Approximate values: calculated results with some random noise added.

The approximate r2SCAN+rVV10 with HSE06 band edges number for the Ec − EF at the interface of Pt3Sn(111) on InTaO4(010) (wolframite structure) is about 2.6 eV.
In this work, the metastable transition level ε(+/0) measured from the VBM for substitutional Y on the Sn site paired with substitutional Y on the Sn site in tetragonal tin monoxide at the approximate r2SCAN level is about 0.4 eV.
The approximate HSE06 value of the E_seg (relative to bulk GaAs) for the AlAs/GaAs(001) heterojunction with an interfacial O_As defect (1.56×10¹⁴/cm²) (remark: a nearly equal site gives another shift) is -1.08 eV.
The approximate HSE06 prediction for the E_seg (relative to bulk AlN) of a substitutional B impurity (Al or Ga site) at the AlN/GaN(0001) interface (2.85×10¹⁴/cm²) is about -0.1 eV.
Applied to monolayer Bi2Te3 on a Pt (100) electrode (remark: the sheet didn't stay whole), approximate r2SCAN+rVV10 gives the Wad (unrelaxed) as about 2.20 J m⁻².
System: substitutional Ga on the Zr site paired with a F interstitial in baddeleyite (zirconia) (remark: F_i can rearrange into a lower defect); functional: approximate r2SCAN; association energy for Ga_Zr^- + F_i^- -> (Ga_Zr-F_i)^2- (energy cost of separating the pair): about 0.51 eV.
Note that the approximate HSE06 metastable transition level ε(+/0) measured down from the CBM for Al on Zn's site next to Cl on Se's site in zinc-blende ZnSe (F-43m) (remark: the host may rearrange around Al_Zn–Cl_Se(0)) is 0.45 eV.
The approximate HSE06 functional places the association energy for neutral defects (energy cost of separating the pair) for Ge on Zr's site next to a vacancy of Zr in monoclinic ZrO2 (P21/c) (remark: the host may rearrange around Ge_Zr–v_Zr(0); the host may rearrange around v_Zr(0); v_Zr can rearrange into a lower defect) at 1.0 eV.
With the approximate r2SCAN+rVV10 functional, the ideal work of separation (W_sep) for the PrCd (111)/Nb2O5 (100) interface (remark: this method failed a lab check: work of separation) works out to 2.2 J m⁻².
Going by approximate r2SCAN, the vacancy formation energy E_f for vacancy-mediated Cr diffusion on the Ti sublattice in hcp titanium (P63/mmc, hexagonal) should be about 2.23 eV.
Estimated ΔEc (GeS relative to ZrSe3) for a vertical GeS/ZrSe3 heterostructure of monolayers (approximate r2SCAN+rVV10 with HSE06 band edges): 1.42 eV.
Going by approximate HSE06, the association energy for neutral defects (energy cost of separating the pair) for substitutional Ca on the Y site paired with an Y vacancy defect in cubic yttrium oxide (Ia-3, cubic) (remark: the host may rearrange around Ca_Y–v_Y(0)) should be 0.69 eV.
Q: What is the approximate HSE06 energy of segregation from the germanium interior to the interface for Be substituting for Ge or Si at the Ge/Si(111) heterointerface (1.95×10¹⁴/cm²)? A: 0.3 eV.
For vacancy-mediated Mg diffusion on the Ru sublattice in hcp ruthenium (P63/mmc, hexagonal), the approximate r2SCAN diffusion activation energy is about 4.88 eV.
